Predictions of a model fitted to DFT for real and hypothetical materials (not first-principles results).

Calculations on Na₄Li₈Sn₃Sb in R3m, #160 with ML-DFT-r2SCAN yield a K_0 of 24.5 GPa.